Estimates for ideal, clean interfaces

{"formula": "Ti₂GaC(0001) [P6₃/mmc]/CoSi₂(110) [Fm3̄m]", "xc": "surrogate r²SCAN+rVV10", "interfacial work of separation [J m-2]": 4.86}